Crystal	Functional	Remark	Young's modulus [GPa]
melt-quenched amorphous Se-Ga-Ge (18 at.% Ga and 5 at.% Ge, balance Se)	ML-r2SCAN+rVV10	a learned potential made the glass	18.8
a-Co-B-C (24 at.% B and 6 at.% C, balance Co)	ML-r2SCAN	a learned potential made the glass; the modulus is about 15% above a fully relaxed glass's	196
melt-quenched amorphous germanium bismuth lanthanum oxide (Bi/(Ge+Bi+La) = 0.29, La/(Ge+Bi+La) = 0.28)	ML-r2SCAN+rVV10	a learned potential made the glass	61
amorphous Al76Cu13Hf11	ML-r2SCAN	a learned potential made the glass; the modulus is about 15% above a fully relaxed glass's	107
melt-quenched amorphous SiNaON (33.9 at.% Si, 10.7 at.% Na, 19.9 at.% O and 35.5 at.% N)	ML-r2SCAN+rVV10	a learned potential made the glass	136
melt-quenched amorphous SiCaYBON (21.8 at.% Si, 9.9 at.% Ca, 4.9 at.% Y, 4.5 at.% B, 41.2 at.% O and 17.7 at.% N)	ML-r2SCAN+rVV10	a learned potential made the glass	94
melt-quenched amorphous Te-Ge-Se-Sb (8 at.% Ge, 6 at.% Se and 4 at.% Sb, balance Te)	ML-r2SCAN+rVV10	a learned potential made the glass	19.1
a-Al-B (11 at.% B, balance Al, 2.429 g/cc)	ML-r2SCAN+rVV10	a learned potential made the glass	112